# ML estimates (not first-principles results)

When Ba2Cu2F2SSe (P4mm) is calculated with ML-r²SCAN, the electron effective mass is 0.45 mₑ.
When AcLaO3 (R3c) is calculated with ML-HSE06, the predicted band gap is 5.09 eV.
When amorphous 75SiO2-25Ta2O5 (mol%) is calculated with an ML model of a learned potential, the mass per unit volume is 4.07 g/cm^3.
We ran ML-r²SCAN on As2Ba4O9 (P-3m1) and found that its electron effective mass is 0.49 mₑ.
We ran ML-r²SCAN on AgCaCu2 (R3m) and found that its Drude plasma energy ħΩ_p is 5.87 eV.
When the In impurity in Mo at T = 850 K is calculated with ML-r²SCAN, the ΔG_seg at grain boundaries is -0.90 eV.
When Ir7Ru5 (Cm) is calculated with ML-r²SCAN, the resistivity ρ at 300 K is 9.5 μΩ-cm.
When SiO2 with a crystalline Hf3TiN4 metal gate is calculated with ML-r²SCAN (remark: a learned potential made the glass; this method failed a lab check), the effective metal work function is 4.75 eV.
When Ba0.5Sr0.5TiO3/Na0.5Ag0.5TaO3 on SrTiO3(001) is calculated with an ML model of a dielectric-dependent hybrid + SOC (remark: this method failed a lab check), the conduction band offset of Na0.5Ag0.5TaO3 with respect to Ba0.5Sr0.5TiO3 is 0.33 eV.
When a dilute Rh solute in Nb (Im-3m) is calculated with ML-r²SCAN, the heat of solution with respect to the pure elemental solute is -1.41 eV.
When amorphous 55Ga2O3-38In2O3-7Al2O3 (mol%) is calculated with ML-r2SCAN+rVV10 (remark: a learned potential made the glass), the Young modulus is 114 GPa.
When the ZrSiTe/ML SnS junction is calculated with ML-r2SCAN+rVV10 with HSE06 band edges (remark: this method failed a lab check), the n-SBH is 1.72 eV.
When a P2/c ScTaO4(110)/P4/nmm SnO(001) junction is calculated with ML-r2SCAN+rVV10 with HSE06 band edges, the valence band offset of ScTaO4 with respect to SnO is -3.60 eV.
When TiIr3 on 3C-SiC(001) is calculated with ML-r²SCAN, the interfacial energy per unit area (γ_int) is 1.72 J m⁻².
When ClGe19H14N (P-1) is calculated with ML-HSE06, the predicted band gap is 1.58 eV.
When a-TaO1.977N0.349 is calculated with ML-r²SCAN (remark: a learned potential made the glass), the static dielectric constant is 21.5.
We ran ML-r²SCAN on a (1 0 3) slab of In2Pd (I4/mmm) and found that its γ_surf is 0.73 J m⁻².
We ran ML-r2SCAN+rVV10 on S4SeY5 (I4/m) and found that its ΔE_f is -2.26 eV atom⁻¹.
When TaBr2F2 (Immm) is calculated with ML-r2SCAN+rVV10, the shear modulus is 17.7 GPa.
We ran ML-r2SCAN+rVV10 with HSE06 band edges on a P41212 MgAs4(100)/Pmc21 AlInN2(110) [wurtzite (10-10)] junction and found that its valence band offset of MgAs4 with respect to AlInN2 is 1.53 eV.
When Pnma IrSi(101) on P21/c HfO2(10-1) is calculated with ML-r2SCAN+rVV10 with HSE06 band edges (remark: this method failed a lab check), the n-SBH is 2.10 eV.
When AgCu2F8Fe (C2/m) is calculated with ML-r²SCAN (remark: without LO-TO splitting), the maximum zone-center phonon frequency (no LO-TO splitting) is 546 cm⁻¹.
We ran ML-r2SCAN+rVV10 on the RuO2(110)/ML GaTe junction and found that its unrelaxed work of adhesion is 0.40 J m⁻².
We ran ML-r2SCAN+rVV10 with HSE06 band edges on a Fd-3m Si(100)/P4/nmm TmOI(001) junction (remark: 4f levels left out) and found that its valence band offset of Si with respect to TmOI is 1.80 eV.